tetragonal CoNb2Si2 [P4/mbm]
functional: ML-r2SCAN
density of states at the Fermi level with spin-orbit coupling: 0.382 per eV per atom

Ca4Au3Sn [Pmm2]
functional: ML-r2SCAN
density of states at the Fermi level with spin-orbit coupling: 0.536 per eV per atom

La5In2Bi2 [Cmce]
functional: ML-r²SCAN+rVV10
density of states at the Fermi level with spin-orbit coupling: 0.619 per eV per atom

Y2InSn2 [C2/m]
functional: ML-r2SCAN
density of states at the Fermi level with spin-orbit coupling: 0.363 per eV per atom